Surrogate-model predictions

Ag2F(01-11) (P-3m1)/HfC(100) (Fm-3m) was studied in ML-predicted r2SCAN+rVV10, where its work per unit area to separate the interface into two free surfaces equals 1.86 J m⁻².

Within ML-predicted r2SCAN+rVV10, MoC(10-10) (P-6m2)/GaTe(20-1) (C2/m) (remark: this method failed a lab check: work of separation) is found to have a work per unit area to separate the interface into two free surfaces of 0.46 J m⁻².

Within ML-predicted r2SCAN+rVV10, I4/mmm RbAgO(110) on P4/nmm PrOCl(001) is found to have a work per unit area to separate the interface into two free surfaces of 0.29 J m⁻².

AgScSe2(10-12) (P-3m1)/MgMoN2(0001) (P63/mmc) was studied in ML-predicted r2SCAN+rVV10, where its work per unit area to separate the interface into two free surfaces equals 1.42 J m⁻².

Within ML-predicted r2SCAN+rVV10, Pd2Si(0001) (P-62m)/SrZnO2(001) (Pnma) (remark: this method failed a lab check: work of separation) is found to have a work per unit area to separate the interface into two free surfaces of 1.75 J m⁻².

Within ML-predicted r2SCAN+rVV10, R-3c Ni3C(10-14) on I4mm Pb2ZrTiO6(100) [perovskite (110)] (remark: this method failed a lab check: work of separation) is found to have a work per unit area to separate the interface into two free surfaces of 2.02 J m⁻².

Within ML-predicted r2SCAN+rVV10, Ba2BiSbO6(01-12) (R-3)/ZnIn2Te4(100) (I-4) is found to have a work per unit area to separate the interface into two free surfaces of 0.45 J m⁻².

Ta2C(01-11) (P-3m1)/YPt2(110) (Fd-3m) was studied in ML-predicted r2SCAN+rVV10, where its work per unit area to separate the interface into two free surfaces equals 3.56 J m⁻².